Neural-network predictions for real and hypothetical materials

When amorphous Si31B28Ca22Y19 oxynitride with 39% N is calculated with ML-r2SCAN (remark: a learned potential made the glass), the low-frequency dielectric constant is 11. We ran ML-r²SCAN+U on GaOF (space group P42/mcm) (at 300 K) and found that its lattice thermal conductivity κ$_{pure}$ of isotopically pure material is 11 W/(m·K). When Te$_3$CaAs$_2$ (space group #71) is calculated with ML-r²SCAN+rVV10, the E$_{form}$ is -0.5 eV atom⁻¹. When the hexagonal NbAu$_2$ (10$\bar{1}$0)/cubic AlAs (110) interface is calculated with ML-r²SCAN+rVV10 with HSE06 band edges (remark: this method failed a lab check), the n-type Schottky barrier is 0.9 eV.